These notes report only estimates from a machine-learned model of what the named methods would give, not calculations or measurements. Some random noise has been added.

Note on the Ru interstitial next to a single Br atom replacing Ge in Ge (remark: all defects neutral): pairwise binding energy with estimated HSE06 is 1.93 eV.
The estimated HSE06 value of the incremental binding energy (separate cluster and interstitial minus the combined complex, all neutral) for a vacancy with three In on neighbouring lattice sites in silicon after capturing the Pd interstitial is about 1.91 eV.
For a pair of adjacent defects in SiGe, ordered as zinc blende (the real alloy is random) comprising W substituting for Ge and Cr at an interstitial site, the defect binding energy (pair and separate parts all uncharged, positive means bound) expected from estimated HSE06 is about 1.9 eV.
If you need the segregation energy per atom (most stable interface position minus a position inside the semiconductor) for an interface between Os and Ge(111) containing one C atom in place of a host Ge atom (remark: an idealized interface), estimated r2SCAN gives about -0.7 eV.
Based on estimated HSE06, the binding energy (separated minus paired, all defects neutral) for the Sc_i defect and interstitial Mo in adjacent positions in the zinc-blende BAs lattice is estimated at 0.8 eV.
With estimated r2SCAN, the interfacial dopant segregation energy for the Cl interstitial at the junction of Sb and Ge(110) (remark: an idealized interface) is -4.1 eV.
What does estimated HSE06 give for the defect-defect binding energy of θ-Al2O3 containing Ag on the Al sublattice and N occupying one O site as nearest neighbours (remark: all defects neutral)? about 1.5 eV.
For α-Al2O3 containing Ti at an interstitial site and B at an interstitial site as nearest neighbours (remark: all defects neutral), estimated HSE06 gives the binding energy as 2.4 eV.
Estimated r2SCAN segregation energy per dopant atom for substitutional C on the Si site at the boundary between Si(001) and a film of Ti5Sn3 (remark: an idealized interface): -1.0 eV.
At the estimated HSE06 level, the pairing energy (isolated neutral defects minus neutral pair, positive if bound) for the 1NN complex of an interstitial Cl atom with N at an interstitial site in bulk 2H-WS2 is 0.6 eV.
Modelling B substituting for Ga and substitutional Ni on the In site in adjacent positions in the InGaAs2 lattice with estimated HSE06, one finds that the binding energy (separated minus paired, all defects neutral) is 0.15 eV.
For germanium with substitutional Na sitting right next to a single O atom replacing Ge (remark: all defects neutral), the defect-pair binding energy at the estimated HSE06 level of theory is 2.66 eV.
The estimated HSE06 functional places the neutral complex binding energy for an interstitial Li atom adjacent to La at a site normally held by Al in θ-Al2O3 at 0.7 eV.
The estimated r2SCAN interface segregation energy (lowest-energy interface site minus semiconductor bulk site) for Co at an interstitial site at the buried interface of Nb3Ga (relaxed from COD 1522559)-covered Ge(110) (remark: an idealized interface) is -2.2 eV.
When the B interstitial at the Er3Si5/Si(110) interface (remark: an idealized interface) is treated with estimated r2SCAN, the interfacial segregation energy is -4.5 eV.
